* GaC3N5 (space group Pmmn): ML-HSE06 with spin-orbit coupling where it matters, averaged at 300 K, over all directions average hole effective mass (HSE06) 1.42 m_0
* SrCrO3(SO3) (space group P-1): ML-r2SCAN hole effective mass 7.6 m_0
* RbNi2Se3 (space group P-3m1): ML-r2SCAN+rVV10 hole effective mass 2.22 m_0
* C14H24Li2F4Se4S4 (space group P-1): ML-r2SCAN+rVV10 hole effective mass 5.2 m_0